Output of a DFT surrogate for materials that may not exist (not calculations):

Compound  Symmetry  Case  Theory  Remark  Result
Ba2ZrSe2S2  No. 139  -  ML-r²SCAN+rVV10  -  universal anisotropy index 0.99
Sr3In2Ga4  No. 12  -  ML-r²SCAN  -  interband ε2 (1.25 eV) 20.9
spinel CoRh2O4  -  300 K  ML-r²SCAN+U  -  isochoric heat capacity 2.80 MJ/(m³ K)
Ba6MnNb4O18  No. 166  300 K  ML-r²SCAN  -  frequency below which heat is carried (50%) 55.9 cm-1
NaAlP2O7  P21  -  ML-r²SCAN  -  mean longitudinal polar phonon 71.7 meV
Ba0.37Si0.36Hf0.27O1.63 glass  -  -  ML-r²SCAN with HSE06's shift  a learned potential made the glass; this method failed a lab check  refractive index at 633 nm 1.760
MgNiAu2  No. 123  -  ML-r²SCAN  -  states at Fermi level with spin-orbit coupling 0.242 per eV per atom
SiAs  No. 36  -  ML-r²SCAN+rVV10  -  bulk over shear modulus 1.42
CuSn12N4H8Br2  No. 2  -  ML-r²SCAN+rVV10 shifted to the HSE06 gap  -  direct absorption at 589 nm 11.9 per μm
Sc2AgGe2  No. 127  -  ML-r²SCAN  -  interband ε2 (2 eV) 16.2
CsMnF3  R-3m  -  ML-r²SCAN+U shifted to the HSE06 gap  -  birefringence at 589 nm 0.0030
TaNb12Al3  Pmmm  -  ML-r²SCAN  -  elastic constant (C13) 121 GPa